{"compound": "amorphous (Lu2O3)0.369(La2O3)0.238(WO3)0.361(Ga2O3)0.033", "method": "ML-r2SCAN with HSE06's shift", "remark": "a learned potential made the glass; this method failed a lab check", "predicted E_Tauc [eV]": 4.34}
{"compound": "amorphous (Ta2O5)0.307(MgO)0.536(SiO2)0.157", "method": "ML-r2SCAN with HSE06's shift", "remark": "a learned potential made the glass; this method failed a lab check", "predicted E_Tauc [eV]": 5.02}
{"compound": "amorphous Bi60Ti40 oxynitride with 32% N", "method": "ML-r2SCAN with HSE06's shift", "remark": "a learned potential made the glass; this method failed a lab check", "predicted E_Tauc [eV]": 2.75}
{"compound": "amorphous Ni86Ti10Si4 oxide", "method": "ML-r2SCAN with HSE06's shift", "remark": "a learned potential made the glass; this method failed a lab check", "predicted E_Tauc [eV]": 4.04}